- hexagonal Mo2InO4 (space group P-6m2, #187), (10-10) surface: ML-DFT (r2SCAN) surface energy 0.7 J m-2
- hexagonal NiBi3O6 (space group P6_3/mcm, #193), (10-11) surface: ML-DFT (r2SCAN) surface energy 0.4 J m-2
- Cs2La4Te5 (space group P-3m1), (10-10) surface: ML-r²SCAN+rVV10 surface energy 0.5 J m-2
- trigonal BHfSbO6 (space group P312, #149), (10-11) surface: ML-DFT (r2SCAN) surface energy 1.1 J m-2
- monoclinic SnHgMn2Te2S2 (space group C2, #5), (100) surface: ML-r²SCAN+rVV10 surface energy 0.3 J m-2
- monoclinic Zr2Sc3Cs3S10 (space group Cm, #8), (100) surface: ML-r²SCAN+rVV10 surface energy 0.4 J m-2
- Sc2SbSe (space group P-6m2), (0001) surface: ML-r²SCAN+rVV10 surface energy 1.2 J m-2
- cubic Fe4MgSc (space group F-43m, #216), (110) surface: ML-DFT (r2SCAN) surface energy 1.9 J m-2
- monoclinic Sn3Ca9Si4O16I8 (space group Cc, #9), (120) surface: ML-r²SCAN+rVV10 surface energy 0.6 J m-2
- tetragonal Pd11Mn5 (space group I4/mmm, #139), (001) surface: ML-DFT (r2SCAN) surface energy 1.7 J m-2
- orthorhombic In2Mg10Sr (space group Fmmm, #69), (111) surface: ML-DFT (r2SCAN) surface energy 0.7 J m-2
- orthorhombic ScCu2YO2S2 (space group Pmc2_1, #26), (001) surface: ML-DFT (r2SCAN) surface energy 0.7 J m-2
- orthorhombic TeI3 (space group Pnma, #62), (021) surface: ML-r²SCAN+rVV10 surface energy 0.2 J m-2
- TeGe2 (space group I41/amd), (114) surface: ML-DFT (r2SCAN) surface energy 0.3 J m-2
- Ni4TiIr5 (space group P4/mmm), (001) surface: ML-DFT (r2SCAN) surface energy 2.6 J m-2
- monoclinic W4TiO12 (space group P2_1/c, #14), (100) surface: ML-r²SCAN+rVV10 surface energy 1.1 J m-2